At the ML-r2SCAN+rVV10 with HSE06 band edges level, Ga_Bi in monoclinic YBiSe3 [P2_1/m] (remark: further charges may be stable) shows an acceptor ionization energy (-1/0) of 1.58 eV. According to ML-r2SCAN with HSE06 band edges, V_Ge in monoclinic ordered Sn0.1Ge0.1Si0.8 [Cm] (remark: further charges may be stable) has an acceptor ionization energy (-1/0) of 0.54 eV. At the ML-HSE06 level, C_As in orthorhombic Sr3As4 [Fdd2] (remark: further charges may be stable) shows an acceptor ionization energy (-1/0) of 1.00 eV. At the ML-r2SCAN with HSE06 band edges level, V on Be's site in Ag2BeGeSe4 [I-4] (remark: further charges may be stable) shows an acceptor ionization energy (-1/0) of 1.95 eV. At the ML-r2SCAN with HSE06 band edges level, Se_F in hexagonal BaGa(BSe3)F2 [P6_3/m] (remark: further charges may be stable) shows an acceptor ionization energy (-1/0) of 1.37 eV. According to ML-HSE06, S_F in tetragonal YOF [P4/nmm] (remark: further charges may be stable) has an acceptor ionization energy (-1/0) of 1.70 eV. According to ML-DD-RSH-CAM, Ge_P in orthorhombic BaP10 [Cmc2_1] (remark: further charges may be stable) has an acceptor ionization energy (-1/0) of 0.83 eV. According to ML-r2SCAN with HSE06 band edges, V_Hf in monoclinic Sr5Hf2N6 [C2/c] (remark: further charges may be stable) has an acceptor ionization energy (-1/0) of 1.87 eV.